ML estimates for known or invented materials (not simulated directly).

Calculations on Dy₂SSe₂ (P3̄m1) with ML-r²SCANh yield a static dielectric constant of 15.0.
With ML-r²SCAN and HSE06, we obtain for Sn5O8 (P42/m) a static dielectric constant of 13.1.
With ML-DFT-r2SCAN, we obtain for Bi₂HfMgO₆ (R3) a static dielectric constant of 36.2.
With ML-r²SCAN+U and HSE06, we obtain for Ac₃B₁₂Cr₉Li₄O₄₀V₂ (Pmm2) a static dielectric constant of 10.6.
Calculations on Ba₂Mn₂OSb₂ (P6₃/mmc) with ML-r²SCAN0 yield a static dielectric constant of 14.2.
Calculations on LiLaSiO4 (P21/c) with ML-DFT-r2SCAN yield a static dielectric constant of 12.0.
With ML-r²SCAN, with HSE06's ε∞, we obtain for Gd₃Ge₄InO₁₄ (R3̄m) a static dielectric constant of 19.0.
Calculations on B₇BiCa₄O₁₆ (P6₃/m) with ML-r²SCAN+U and HSE06 yield a static dielectric constant of 10.2.
Calculations on KNdSe₂ (R3̄m) with ML-r²SCAN and r²SCAN+rVV10 yield a static dielectric constant of 11.9.
With ML-DFT-r2SCAN, we obtain for CaNaPS₄ (P2₁/m) a static dielectric constant of 9.6.
Calculations on Ca4CrRhP2O12 (P-1) with ML-r²SCAN+U, with HSE06's ε∞ yield a static dielectric constant of 11.6.
Calculations on HgI₄LiNa (I4̄) with ML-r²SCAN+rVV10 yield a static dielectric constant of 7.4.
Calculations on LiSrYS3 (C2/m) with ML-r²SCANh yield a static dielectric constant of 14.0.
With ML-PBEsol+U, we obtain for O₉Sr₂V₃ (P2₁) a static dielectric constant of 13.1.
With ML-r²SCAN and r²SCAN+rVV10, we obtain for CsS₂Tb (R3̄m) a static dielectric constant of 11.8.
Calculations on O₈Ru₃Zr (P3₁) with ML-r²SCAN+U and HSE06 yield a static dielectric constant of 25.7.